Output of a DFT surrogate for real and hypothetical materials (not calculations):

Formula & Space group & Case & Theory & Remark & Result \\
\hline
Be1 F1 Na1 O6 Si2 Sn1 & P2$_1$2$_1$2$_1$ & - & ML-r2SCAN & - & shear modulus 40 GPa \\
Mg11 O24 Zn7 & P1 & - & ML-r²SCAN+U+rVV10 & - & predicted band gap 2.4 eV \\
S3NiSn4P16O48 & P1 & - & ML-HSE06 & - & predicted band gap 3.7 eV \\
rhombohedral RbYS$_2$ (0001) on cubic BaSnO$_3$ (100) & - & - & ML-r²SCAN+rVV10 with HSE06 band edges & - & valence offset (film less substrate) 2.3 eV \\
Pnma IrSi(010) on R3c Ag3AsSe3(11-20) & - & - & ML-r²SCAN+rVV10 with HSE06 band edges & this method failed a lab check & electron barrier 1.0 eV \\
CdSe/GaSb$_{0.4375}$As$_{0.5625}$ heterojunction on GaAs(001) & - & - & ML-HSE06 with spin–orbit coupling & this method failed a lab check & hole barrier from the first layer into the second -1.1 eV \\
amorphous Si64Ge27Al9 oxide & - & - & ML-r²SCAN+rVV10 & a learned potential made the glass & Young's modulus 62 GPa \\
Cu3Zn(OH)6Cl2 & R-3m & - & ML-r2SCAN & - & hole mass 6 m_e \\
La1 O3 Y1 & P2$_1$/m & (10$\bar{1}$) slab, from the bulk band edges & ML-r2SCAN & - & ionization energy 5.3 eV \\
Al4 C4 Mn1 & P6$_3$/mmc & - & ML-r2SCAN & - & energy of formation 0.0 eV/atom \\
KTaMoO6 & Ima2 & - & ML-r2SCAN & - & energy of formation -2.6 eV/atom \\
monolayer HfS2 on Zn(0001) & - & - & ML-r²SCAN+rVV10 & - & unrelaxed work of separation 0.5 J/m² \\
Ba4 P1 Pt1 & P2/m & (10$\bar{1}$) slab & ML-r2SCAN & - & surface energy 0.3 J/m2 \\
Sr4Si2P2Ir9Pt3 & Pmm2 & - & ML-r2SCAN & - & predicted band gap 0.0 eV \\
ordered Sn$_{1.75}$Ge$_{0.25}$C & Pm & - & ML-r2SCAN & - & energy of formation 0.1 eV/atom \\
NbC/Si (111) Schottky junction & - & - & ML-r²SCAN with HSE06 band edges & this method failed a lab check & electron barrier 0.4 eV \\